amorphous ZrO2 with a crystalline Ti3YN4 overlayer, with 7 O/nm² at the interface
functional: ML-r2SCAN
remark: a learned potential made the glass; this method failed a lab check
effective work function: 4.7 eV

interface between amorphous Al0.7Dy0.3O0.91N0.39 and GaN
functional: ML-r2SCAN with hybrid band edges
remark: a learned potential made the glass; this method failed a lab check; 4f levels left out
electron barrier: 1.6 eV

ZnCd3Se4 in No. 121, Cr_{Cd} center
functional: ML-HSE06
remark: further charges may be stable
transition level above valence band (0/-1): 1.8 eV

PdSi deposited on H-terminated diamond(110)
functional: ML-r2SCAN with HSE06 band edges
remark: this method failed a lab check
electron barrier: 4.9 eV